AgLaSSe (R3̄m), (0001) face, from the bulk band edges
functional: ML-r2SCAN+rVV10
ionization potential: 5.61 eV

HfGeO4 (I41/amd), (110) surface, from the bulk band edges
functional: ML-DFT-r2SCAN
ionization potential: 8.55 eV

cadmium aluminate (CdAl₂O₄) (Fd3̄m), (1 1 1) face, from the bulk band edges
functional: ML-DFT-HSE06
ionization potential: 4.87 eV

BaO₁₄P₄Rh₂ (P1̄), (0 1 0) face, from the bulk band edges
functional: ML-DFT-r2SCAN
ionization potential: 5.73 eV

Ba3In2MoO9 (P-3m1), (0001) surface, from the bulk band edges
functional: ML-DFT-r2SCAN
ionization potential: 4.80 eV

F₆In₂Zr (P3̄m1), (011̄2) face, from the bulk band edges
functional: ML-DFT-HSE06
ionization potential: 5.28 eV

NiV2Te2O10 (P-1), (001) surface, from the bulk band edges
functional: ML-r2SCAN+U
ionization potential: 6.39 eV

AlEr₈Ni₁₆O₄₀Sc₇ (Cmc2₁), (0 2 1) face, from the bulk band edges
functional: ML-DFT-HSE06
remark: 4f levels left out
ionization potential: 6.04 eV

Na4SO5 (C2/c), (100) surface, from the bulk band edges
functional: ML-DFT-r2SCAN
ionization potential: 4.21 eV

BaCa2Bi2 (I4/mmm), (001) surface, from the bulk band edges
functional: ML-DFT-HSE06
ionization potential: 2.74 eV

PdS₄Sn (P2/m), (0 0 1) face, from the bulk band edges
functional: ML-DFT-r2SCAN
ionization potential: 6.27 eV

Hf₂O₇Sc₂ (C2/m), (0 1 0) face, from the bulk band edges
functional: ML-DFT-r2SCAN
ionization potential: 6.54 eV

ordered Mg₀.₅Cd₂.₅As₂ (Ibca), (1 1 1) face, from the bulk band edges
functional: ML-r2SCAN+rVV10
ionization potential: 4.58 eV

BiFrPb (Imm2), (1 4 1) face, from the bulk band edges
functional: ML-DFT-r2SCAN
ionization potential: 3.09 eV

AgAlSi2S6 (C2/c), (001) surface, from the bulk band edges
functional: ML-DFT-HSE06
ionization potential: 6.65 eV

Be₃IrO₆ (R3̄), (112̄0) face, from the bulk band edges
functional: ML-DFT-r2SCAN
ionization potential: 6.97 eV